Estimates, from a fitted model

ML-estimated fundamental gap [eV]:
Zn(BrO3)2, 4.87
Li2SrSnSe4, 2.25
RbCuBaS3, 1.47
LiCaAs3O9 [P-1], 5.05
Zn0.2Mg0.8In2S4, 2.73
SmBSeO2, 3.25
Rb2AgInCl6, 3.41
Rb3Nb2AsS11, 2.04
Rb1.6K0.4VAgS4, 1.77
EuLiPSe3.4O0.6, 2.04
AgF0.1Cl0.9, 3.08
Ga0.005Sn0.995Te, 0.23
Lu0.38Tm0.62VO4, 3.64
TmAg3Se3, 1.05
GaSb0.56As0.44, 0.76
H2Si3PtS9 [P63/m], 2.23
Sr4Mg3Ni3Te2O16, 3.27
Mg8TaSb2N5, 1.34
Rb1.9Be2Tl0.1Si2O7, 6.06
Tl2Cu(TeO4)2 [R-3m], 2.48
K2TiTeO6, 2.87
Sr3Er2As4S16, 2.32
Rb2Cd(WO3)2, 1.49
Ca2SiS4, 3.70